1. ScF3(110) (Pm-3m)/CuGaS2(110) (I-42d): ML-r²SCAN+rVV10 (remark: this method failed a lab check) W_sep 0.82 J m-2
2. MnGa4Au3Br16 (space group C2/c): ML-HSE06 estimated band gap 1.55 eV
3. Sn0.09Si0.2Sb0.35Se0.36 glass: ML-r²SCAN+rVV10 (remark: a learned potential made the glass) Young's modulus 27.2 GPa
4. Sm4O4Se3 (space group Amm2): ML-r²SCAN hole mass 0.60 m_e
5. Ag6SeSCl2 (space group P1), (001) facet: ML-r²SCAN+D4 E_vac − E_VBM 6.01 eV
6. Zn2GeSiP4 (space group I-4), vanadium replacing Zn: ML-r²SCAN with HSE06 band edges (remark: further charges may be stable) ε(0/+1) − E_v 0.91 eV
7. amorphous Si43La41Sc16 oxide: ML-r²SCAN (remark: a learned potential made the glass) estimated gap with tail states 4.49 eV
8. Cd(0001) on HfO2(100) (polar orthorhombic hafnia structure): ML-r²SCAN+rVV10 with HSE06 band edges electron Schottky barrier 1.40 eV
9. Ir2Si on β-Ga2O3(100): ML-r²SCAN interface energy E_int 1.25 J m-2
10. bilayer NiF4: ML-r²SCAN+rVV10 (remark: this method failed a lab check) work of separation W_sep 0.284 J m-2
11. La6Ge2Sb4Ir2Rh (space group P4/mmm): ML-r²SCAN E_form -1.10 eV atom⁻¹
12. Bi5TiNbWO15 (space group C2), (001) surface: ML-r²SCAN E_vac − E_VBM 6.10 eV